A fitted model's guesses for real and hypothetical materials:

Calculations on a KTaO3/YSc0.5Al0.5O3 heterostructure, pseudomorphic on NdScO3(001) with an ML model of a dielectric-dependent hybrid with spin–orbit coupling (remark: this method failed a lab check) yield a hole barrier from the first layer into the second of 0.1 eV.
With an ML model of a dielectric-dependent hybrid with spin–orbit coupling, we obtain for a β-Al0.75In0.5Ga0.75O3/β-Ga1.75Al0.25O3 heterostructure, pseudomorphic on β-Al0.5In0.25Ga1.25O3(001) (remark: this method failed a lab check) a hole barrier from the first layer into the second of 0.1 eV.
With an ML model of a dielectric-dependent hybrid with spin–orbit coupling, we obtain for PbSnO3/PbTiO3 on SrSnO3(001) (remark: this method failed a lab check) a hole barrier from the first layer into the second of -0.5 eV.
Calculations on a KSb0.25Ta0.75O3/PbTi0.75Hf0.25O3 heterostructure, pseudomorphic on KTaO3(001) with an ML model of a dielectric-dependent hybrid with spin–orbit coupling (remark: this method failed a lab check) yield a hole barrier from the first layer into the second of -1.3 eV.
Calculations on a SrZrO3/Sr0.5Ba0.5TiO3 heterostructure, pseudomorphic on GdInO3(001) with an ML model of a dielectric-dependent hybrid with spin–orbit coupling (remark: this method failed a lab check) yield a hole barrier from the first layer into the second of -0.9 eV.
With an ML model of a dielectric-dependent hybrid with spin–orbit coupling, we obtain for a La0.5Bi0.5Sc0.5In0.5O3/Ag0.5Na0.5TaO3 heterostructure, pseudomorphic on PbTiO3(001) (remark: this method failed a lab check) a hole barrier from the first layer into the second of 0.4 eV.
Calculations on a β-AlGa0.75In0.25O3/β-Ga2O3 heterostructure, pseudomorphic on β-Al1.5Ga0.5O3(001) with an ML model of a dielectric-dependent hybrid with spin–orbit coupling (remark: this method failed a lab check) yield a hole barrier from the first layer into the second of -0.1 eV.
Calculations on a BaZrO3/BaSn0.25Zr0.75O3 heterostructure, pseudomorphic on BaTiO3(001) with an ML model of a dielectric-dependent hybrid with spin–orbit coupling (remark: this method failed a lab check) yield a hole barrier from the first layer into the second of 0.1 eV.
Calculations on a Sr0.5Ba0.5TiO3/NaSbO3 heterostructure, pseudomorphic on Ba0.5Pb0.5Ti0.25Ge0.75O3(001) with an ML model of a dielectric-dependent hybrid with spin–orbit coupling (remark: this method failed a lab check) yield a hole barrier from the first layer into the second of 1.1 eV.
With an ML model of a dielectric-dependent hybrid with spin–orbit coupling, we obtain for La0.5Bi0.5Ga0.25Sc0.75O3/BaZrO3 on Ba0.5Ca0.5ZrO3(001) (remark: this method failed a lab check) a hole barrier from the first layer into the second of 1.0 eV.
With an ML model of a dielectric-dependent hybrid with spin–orbit coupling, we obtain for a β-Ga0.75Al1.25O3/β-In0.25Al0.75GaO3 heterostructure, pseudomorphic on β-Ga2O3(001) (remark: this method failed a lab check) a hole barrier from the first layer into the second of -0.2 eV.
With an ML model of a dielectric-dependent hybrid with spin–orbit coupling, we obtain for a PbSnO3/KNbO3 heterostructure, pseudomorphic on Sr0.5Pb0.5Zr0.75Ti0.25O3(001) (remark: this method failed a lab check) a hole barrier from the first layer into the second of 0.3 eV.
Calculations on an Ag0.5K0.5NbO3/PbZrO3 heterostructure, pseudomorphic on BaSnO3(001) with an ML model of a dielectric-dependent hybrid with spin–orbit coupling (remark: this method failed a lab check) yield a hole barrier from the first layer into the second of -0.4 eV.
With an ML model of a dielectric-dependent hybrid with spin–orbit coupling, we obtain for a K0.5Na0.5Ta0.5Sb0.5O3/SrTi0.5Sn0.5O3 heterostructure, pseudomorphic on Sr0.5Ca0.5Zr0.75Ti0.25O3(001) (remark: this method failed a lab check) a hole barrier from the first layer into the second of -0.2 eV.
Calculations on a KNb0.25Ta0.75O3/CaSnO3 heterostructure, pseudomorphic on SrTiO3(001) with an ML model of a dielectric-dependent hybrid with spin–orbit coupling (remark: this method failed a lab check) yield a hole barrier from the first layer into the second of 0.6 eV.
Calculations on a SrSn0.25Zr0.75O3/BaTi0.75Hf0.25O3 heterostructure, pseudomorphic on SrZr0.75Ti0.25O3(001) with an ML model of a dielectric-dependent hybrid with spin–orbit coupling (remark: this method failed a lab check) yield a hole barrier from the first layer into the second of -0.7 eV.
With an ML model of a dielectric-dependent hybrid with spin–orbit coupling, we obtain for a β-Al1.25In0.25Ga0.5O3/β-Ga1.5In0.5O3 heterostructure, pseudomorphic on β-Al0.25In0.25Ga1.5O3(−201) (remark: this method failed a lab check) a hole barrier from the first layer into the second of -0.4 eV.
With an ML model of a dielectric-dependent hybrid with spin–orbit coupling, we obtain for a Ca0.5Pb0.5Zr0.25Hf0.75O3/La0.5Bi0.5Sc0.5Lu0.5O3 heterostructure, pseudomorphic on SrZrO3(001) (remark: this method failed a lab check) a hole barrier from the first layer into the second of 0.2 eV.
With an ML model of a dielectric-dependent hybrid with spin–orbit coupling, we obtain for a β-In0.25Al0.75GaO3/β-Ga1.5Al0.5O3 heterostructure, pseudomorphic on β-AlGaO3(001) (remark: this method failed a lab check) a hole barrier from the first layer into the second of 0.0 eV.
With an ML model of a dielectric-dependent hybrid with spin–orbit coupling, we obtain for a NaSbO3/KTaO3 heterostructure, pseudomorphic on LaScO3(001) (remark: this method failed a lab check) a hole barrier from the first layer into the second of -0.3 eV.
Calculations on KNbO3/YIn0.75Lu0.25O3 on NaTa0.75Nb0.25O3(001) with an ML model of a dielectric-dependent hybrid with spin–orbit coupling (remark: this method failed a lab check) yield a hole barrier from the first layer into the second of -0.4 eV.
Calculations on a SrSn0.5Zr0.5O3/Ba0.5Pb0.5Hf0.25Ge0.75O3 heterostructure, pseudomorphic on NaTaO3(001) with an ML model of a dielectric-dependent hybrid with spin–orbit coupling (remark: this method failed a lab check) yield a hole barrier from the first layer into the second of -1.2 eV.
Calculations on Sr0.5Pb0.5Zr0.75Hf0.25O3/K0.5Ag0.5TaO3 on Ba0.5Pb0.5Hf0.25Sn0.75O3(001) with an ML model of a dielectric-dependent hybrid with spin–orbit coupling (remark: this method failed a lab check) yield a hole barrier from the first layer into the second of 0.5 eV.
With an ML model of a dielectric-dependent hybrid with spin–orbit coupling, we obtain for a KNbO3/YLuO3 heterostructure, pseudomorphic on LaAl0.75Sc0.25O3(001) (remark: this method failed a lab check) a hole barrier from the first layer into the second of -0.5 eV.